# Predictions of a model fitted to DFT for real and hypothetical materials

monolayer α-In2Se3 (tetrahedral indium down) contacted by 1T-TaSe2
functional: ML-r²SCAN+rVV10 with HSE06 band edges
remark: this method failed a lab check
Schottky barrier Φ_n: 0.92 eV

orthorhombic LaCrB2 (Amm2, #38)
functional: ML-r²SCAN, quasi-harmonic to first order
mean linear thermal expansion coefficient at 300 K from r2SCAN: 8.1 10⁻⁶/K

tetragonal Sc6BeN4 (I4/mmm, #139)
functional: ML-PBEsol
ρ(300 K): 22.6 uOhm cm

hexagonal LaPdSb(10-10) surface (P63/mmc, #194)
functional: ML-r²SCAN
electron work function: 3.25 eV

HfSb on an a-ZrO2 substrate, with 4.5 interfacial O atoms per nm²
functional: ML-r²SCAN
remark: a learned potential made the glass
work of separation with slabs frozen at the interface geometry: 3.56 J m-2

orthorhombic K3MoO(SH)S3 (Pmn21, #31)
functional: ML-r²SCAN and r²SCAN+rVV10
ion-clamped dielectric constant: 3.55

In0.375Ga0.625As0.875Sb0.125/In0.375Ga0.625P on GaAs(001)
functional: ML-HSE06 + SOC
remark: this method failed a lab check
valence band discontinuity ΔE_v (positive if higher in In0.375Ga0.625As0.875Sb0.125): 0.80 eV

triclinic AgB2S4O16 (P-1, #2)
functional: ML-r²SCAN and HSE06
ion-clamped dielectric constant: 2.67

double-layer MoOBr
functional: ML-r²SCAN+rVV10
remark: this method failed a lab check
work of adhesion: 0.260 J m-2

orthorhombic Cs2Rh3 (Immm, #71)
functional: ML-rev-vdW-DF2
ΔE_f: 0.26 eV per atom

rhombohedral TiSnPtO6 (R-3m, #166)
functional: ML-r²SCAN
ΔE_f: -1.85 eV per atom

orthorhombic Ba2SiN2 (Cmce, #64)
functional: ML-r²SCAN
predicted band gap: 0.00 eV